Rough figures, taken from calculations and perturbed at random

SiC (F-43m), interstitial Cu diffusion, 3C, charge +1; approximate r2SCAN; long-range migration barrier (in all three dimensions): 1.98 eV
C54 TiSi2, Si-site Ge with an adjacent Si vacancy; approximate r2SCAN; hopping barrier for long-range diffusion (along [3 -1 0]): 0.61 eV
ZrSiO4 (I41/amd, tetragonal), diffusion of interstitial vanadium, zircon-type, q=+2, unpaired electrons: 3; approximate DFT-r2SCAN; migration energy barrier along the [0 0 1] direction: 1.05 eV
ZnTe (F-43m), Si_Zn-V_Zn pair, q = 0, zinc-blende; approximate r2SCAN; migration barrier (in all three dimensions): 1.66 eV
hafnon, HfSiO4, As on interstitial sites [-1]; approximate r2SCAN; energy barrier for diffusion (excluding formation) (along [0 0 1]): 0.24 eV
Al2O3 (R-3c), interstitial Sn carrying total charge 0, corundum; approximate r2SCAN (remark: In r2SCAN a form with the displaced host atom further from the guest, or the host further rearranged, lies up to 0.4 eV below the lowest compact form); rate-limiting migration barrier (in all three dimensions): 2.79 eV
SiGe (F-43m), Sn(i)^+2, ordered zinc-blende; approximate r2SCAN (remark: In r2SCAN, at the highest saddle, a mostly empty level lies below the host's valence edge, so the defect may not quite hold this charge there; At the highest saddle the closed shell isn't the lowest electronic state); hopping barrier for long-range diffusion (in all three dimensions): 1.81 eV
LiTaO3 (R3c), interstitial N, q = -3, rhombohedral; approximate HSE06; kinetic barrier to long-range diffusion (in all three dimensions): 1.54 eV
ZnSe (F-43m), migration of interstitial As, zinc-blende, charge +1; approximate r2SCAN; hopping barrier for long-range diffusion (in all three dimensions): 0.33 eV
GaSb, interstitially diffusing O [0], zinc-blende; approximate r2SCAN; long-range migration barrier (in all three dimensions): 1.15 eV
InGaAs2 (P-4m2), mobile interstitial Ni [0], ordered zinc-blende; approximate r2SCAN; hopping barrier for long-range diffusion (in all three dimensions): 1.04 eV
ZnO, Li atom at an interstitial site [+1], wurtzite; approximate r2SCAN; hopping barrier for long-range diffusion (along [0 0 1]): 0.45 eV